Machine-learning estimates, not calculations

{"formula": "theta-Al₂O₃", "sg": "C2/m, no. 12", "case": "complex formed by interstitial chromium and a tantalum substitutional on aluminum", "xc": "estimated hybrid DFT (HSE06)", "remark": "shallow levels aren't counted", "triple donor level (+3/+2) above Ev [eV]": 3.04}
{"formula": "hexagonal BN", "case": "complex formed by a strontium substitutional on boron and a scandium substitutional on boron", "xc": "ML-predicted hybrid DFT (HSE06)", "remark": "shallow levels aren't counted", "double donor level (+2/+1) above Ev [eV]": 0.15}
{"formula": "beta-Ga₂O₃", "case": "complex formed by a tantalum substitutional on gallium and a tin substitutional on gallium", "xc": "ML-predicted hybrid DFT (HSE06)", "remark": "shallow levels aren't counted", "double donor level (+2/+1) above Ev [eV]": 3.46}
{"formula": "baddeleyite (ZrO₂)", "case": "complex formed by a chlorine substitutional on oxygen and a cadmium substitutional on zirconium", "xc": "ML-hybrid DFT (HSE06)", "remark": "shallow levels aren't counted", "double acceptor level (-1/-2) above Ev [eV]": 5.15}
{"formula": "4H-SiC", "case": "complex formed by interstitial manganese and an antimony substitutional on silicon", "xc": "ML-hybrid DFT (HSE06)", "remark": "shallow levels aren't counted", "double donor level (+2/+1) above Ev [eV]": 1.54}
{"formula": "rutile SnO₂", "case": "complex formed by a scandium substitutional on tin and an antimony substitutional on tin", "xc": "ML-hybrid DFT (HSE06)", "remark": "shallow levels aren't counted", "double donor level (+2/+1) above Ev [eV]": 0}
{"formula": "wurtzite GaN", "sg": "P63mc", "case": "Be on Ga's site next to interstitial Cl", "xc": "ML-hybrid DFT (HSE06)", "remark": "shallow levels aren't counted", "acceptor level (0/-1) above Ev [eV]": 3.03}
{"formula": "ZnTe", "sg": "F4̄3m, no. 216", "case": "complex formed by a scandium substitutional on zinc and a niobium substitutional on zinc", "xc": "surrogate hybrid DFT (HSE06)", "remark": "shallow levels aren't counted", "double donor level (+2/+1) above Ev [eV]": 0.99}
{"formula": "zinc-blende CdTe", "sg": "F4̄3m, no. 216", "case": "complex formed by interstitial lithium and an arsenic substitutional on cadmium", "xc": "ML-predicted hybrid DFT (HSE06)", "remark": "shallow levels aren't counted", "transition level (+2/0) above Ev [eV]": 0.75}
{"formula": "HfZrO4", "sg": "Pc", "case": "Ge on Hf's site next to Ti on Zr's site, an ordered alloy", "xc": "estimated hybrid DFT (HSE06)", "remark": "shallow levels aren't counted", "transition level (-3/-4) above Ev [eV]": 5.42}
{"formula": "hexagonal La2O3", "sg": "P-3m1", "case": "Cu on La's site next to Ti on La's site", "xc": "ML-predicted hybrid DFT (HSE06)", "remark": "shallow levels aren't counted", "acceptor level (0/-1) above Ev [eV]": 1.79}
{"formula": "monoclinic HfO2", "sg": "P21/c", "case": "Al on Hf's site next to interstitial Ni", "xc": "surrogate hybrid DFT (HSE06)", "remark": "shallow levels aren't counted", "donor level (+1/0) above Ev [eV]": 2.56}
{"formula": "cubic InP", "sg": "F4̄3m, no. 216", "case": "complex formed by interstitial lithium and an arsenic substitutional on indium", "xc": "estimated hybrid DFT (HSE06)", "remark": "shallow levels aren't counted", "triple donor level (+3/+2) above Ev [eV]": 0.22}
{"formula": "MgO", "sg": "Fm-3m", "case": "Ca on Mg's site next to interstitial H", "xc": "estimated hybrid DFT (HSE06)", "remark": "shallow levels aren't counted", "transition level (+1/-1) above Ev [eV]": 4.76}
{"formula": "CuAu-I ordered InGaAs2", "sg": "P-4m2", "case": "Si on Ga's site next to interstitial N, an ordered alloy", "xc": "surrogate hybrid DFT (HSE06)", "remark": "shallow levels aren't counted", "donor level (+1/0) above Ev [eV]": 0.02}
{"formula": "α-quartz SiO2", "sg": "P3221", "case": "Nb on Si's site next to Zr on Si's site", "xc": "surrogate hybrid DFT (HSE06)", "remark": "shallow levels aren't counted", "donor level (+1/0) above Ev [eV]": 4.46}